C on O's site in SrSO4 (space group Pnma) (in the growth that favours it most) was studied in ML-r2SCAN with HSE06 band edges (remark: further charges may be stable), where its formation energy for EF in the middle of the band gap equals 5.08 eV.
Phosphorus-site gallium (GaP) in zinc diphosphide (ZnP2) (space group Pna2_1) was studied in an ML model of the study of a defect (r2SCAN, against HSE06's band edges) (remark: further charges may be stable), where its defect formation energy (DFE) with EF at the center of the band gap, under defect-favoring growth conditions equals 1.82 eV.
A K antisite on the Rb site in K6Rb6Br4O3F2 (space group P21/c, monoclinic) (optimal growth conditions for forming the defect) was studied in ML-r2SCAN with HSE06 band edges (remark: further charges may be stable), where its formation energy for EF in the middle of the band gap equals -0.04 eV.
Within ML-r2SCAN with HSE06 band edges, magnesium-site aluminum (AlMg) in CaMg(TaO4)F (space group C2/c) (in the growth that favours it most) (remark: further charges may be stable) is found to have a formation energy for EF in the middle of the band gap of -0.85 eV.
A hydrogen interstitial (H_i) in fluorite calcium fluoride (in the growth that favours it most) was studied in ML-r2SCAN with HSE06 band edges (remark: further charges may be stable), where its formation energy for EF in the middle of the band gap equals 1.91 eV.
Within ML-r2SCAN with HSE06 band edges, phosphorus-site tin (SnP) in LiBeP (space group P4/nmm) (in the growth that favours it most) (remark: further charges may be stable) is found to have a formation energy for EF in the middle of the band gap of 1.66 eV.
Within an ML model of the study of a defect (r2SCAN, against HSE06's band edges), N on O's site in Mg2SiO4 (space group Pnma) (remark: further charges may be stable) is found to have a defect formation energy (DFE) with EF at the center of the band gap, under defect-favoring growth conditions of 2.12 eV.
A chlorine interstitial (Cl_i) in AgHg2BiS4 (space group I-42m) was studied in an ML model of the study of a defect (r2SCAN, against HSE06's band edges) (remark: further charges may be stable), where its defect formation energy (DFE) with EF at the center of the band gap, under defect-favoring growth conditions equals 0.99 eV.